Estimates, from a fitted model

Columns: ML-estimated electrical resistivity [μΩ cm]; ML-estimated Debye temperature [K]
Co<sub>2</sub>RbTe<sub>2</sub>, 222, 172
SSbTi, 108, 366
Na<sub>1.8</sub>La<sub>0.02</sub>Mo<sub>5.98</sub>Se<sub>6</sub>, 121, 211
Fe0.1Co0.9Te1.77, 109, 261
Pd5BiGe3, 76, 227
GePRh, 134, 438
FeSb, 265, 315
LuOs<sub>3</sub>Si<sub>2</sub> [P6/mmm], 148, 325
ErCo2Ga3 [Cmcm], 61, 348
PtNi4Mg6Tb4, 38.0, 261
C<sub>5</sub>LaNbTaTiZr, 69, 536
PtSi<sub>2</sub>Yb [Immm], 71, 291
Cu<sub>4</sub>NaS<sub>3</sub>, 111, 256
Ag<sub>3</sub>Ca [P4/mmm], 7.6, 208
LuAl6V6, 61, 506
CoYb, 50.1, 200